Approximate values from a learned model for materials that may not exist (not simulated directly):

ML-BEEF-vdW, on RPBE's structures predicts that the (210) surface of Nb3ZnAg4Pd3Ru9 in P213 has an adsorption energy of CO by BEEF-vdW of -1.90 eV.

ML-r2SCAN predicts that a (110)-oriented surface of Ga₃₂GeSb₃₀Te in P4̄3m has an adsorption energy of H by r2SCAN of 0.18 eV.

ML-RPBE predicts that a (102̄)-oriented surface of RuNiAs₄ in P2/m has an adsorption energy of N by RPBE of 1.38 eV.

ML-BEEF-vdW, on RPBE's structures predicts that a (112̄1)-oriented surface of hexagonal C40 titanium disilicide has an adsorption energy of O by BEEF-vdW of -1.75 eV.

ML-RPBE predicts that a (112)-oriented surface of Y₃Nb₂Al₉ in I4/mmm has an adsorption energy of O by RPBE of -2.28 eV.

an ML model of the study of adsorption in HSE06 (starting from r2SCAN's structures) predicts that a (0001)-oriented surface of Y₄CoGe₃Pd₄ in R3̄m has an adsorption energy of N by HSE06 of -0.82 eV.

ML-r2SCAN gives the (110) surface of AgAu6Sn2 in C2/m an adsorption energy of H2O by r2SCAN of -0.38 eV.

ML-RPBE gives a (100)-oriented surface of Cu₂CdSiSe₂S₂ in C2 an adsorption energy of Cl by RPBE of 0.57 eV.

an ML model of the study of adsorption in HSE06+D4 (starting from r2SCAN's structures) gives a (210)-oriented surface of ScNiGe in Pnma an adsorption energy of H by HSE06+D4 of -0.89 eV.

an ML model of the study of adsorption in HSE06 (starting from r2SCAN's structures) gives a (010)-oriented surface of La₆ScIn₅ in Cmmm an adsorption energy of CO by HSE06 of -1.99 eV.

an ML model of the study of adsorption in HSE06+D4 (starting from r2SCAN's structures) gives a (121)-oriented surface of Ti₁₉N₂₀ in P1̄ an adsorption energy of CO by HSE06+D4 of -0.89 eV.

an ML model of the study of adsorption in HSE06 (starting from r2SCAN+rVV10's structures) predicts that a (100)-oriented surface of MnFe₂ in Immm has an adsorption energy of CO by HSE06 of -1.92 eV.

an ML model of the study of adsorption in HSE06+D4 (starting from r2SCAN's structures) predicts that a (010)-oriented surface of BaRuO₃ (barium ruthenate) in Pnma has an adsorption energy of CO by HSE06+D4 of -1.79 eV.

ML-r2SCAN predicts that a (113)-oriented surface of Ni₅SiP in P4/mmm has an adsorption energy of O by r2SCAN of -0.33 eV.

ML-RPBE predicts that the (100) surface of WP3 in Im-3 has an adsorption energy of H by RPBE of -0.26 eV.

ML-r2SCAN gives the (010) surface of Sc3SbSe2 in C2/c an adsorption energy of H by r2SCAN of 0.08 eV.